All results below come from a machine-learned surrogate that estimates what the named method would give; none is a calculation or measurement. Some random noise has been added.

Checked the estimated HSE06 pair binding strength (energy by which the neutral pair lies below its separate neutral constituents) for S at an interstitial site next to C at a site normally held by Mg in MgO and got 6.3 eV.
Applied to Cu at an interstitial site at the buried interface of Ga (α-gallium)-covered Ge(001) (remark: an idealized interface), estimated r2SCAN gives the interfacial dopant segregation energy as about -1.5 eV.
For an extra Ta atom between lattice sites attached to a complex of one vacancy and two N on adjoining lattice sites in germanium (remark: all defects neutral), the binding energy of the added interstitial expected from estimated HSE06 is about 5.3 eV.
Within the estimated r2SCAN+rVV10 approximation, the relaxed interfacial work of separation for the Au(001)/TaB(101) (CrB structure) junction incorporating O at an areal density of 2.5 nm^-2 (remark: this method has passed no lab check, and failed one on pairs that react) takes the value 2.5 J/m².
The relaxed separation work obtained with estimated r2SCAN+rVV10 for TiN(001) in contact with molybdenum disilicide-type WSi2(001) across an interface containing 12.2 Mn atoms per square nanometre (remark: this method has passed no lab check, and failed one on pairs that react) is 4.4 J/m².
The estimated r2SCAN+rVV10 value of the interfacial work of separation (both surfaces relaxed, impurity retained by the one that binds it more strongly) for the interface between Rh(111) and corundum-type Al2O3(0001) containing 2.6 atoms of H per square nanometre (remark: this method failed a lab check: a work of adhesion's change between two substrates) is 1.1 J/m2.
Evaluating the pair binding energy (energy of the isolated neutral defects minus that of the neutral pair) for the first-neighbour pair formed by one Cr atom in an interstitial position and an extra Cu atom between lattice sites in SiGe (F-43m) with estimated HSE06 gives about 0.66 eV.
In the estimated r2SCAN description of a single Zn atom replacing Ge at the junction of Ni3Ge (Cu3Au type) and Ge(001) (remark: an idealized interface), the dopant segregation energy (best interface site relative to the semiconductor interior, negative if the interface is preferred) is -0.80 eV.
For a system consisting of a single P atom replacing Si at the interface of Al on SiGe(001) (remark: an idealized interface), the estimated r2SCAN segregation energy (dopant energy at the best interface site minus that inside the semiconductor) is -0.3 eV.
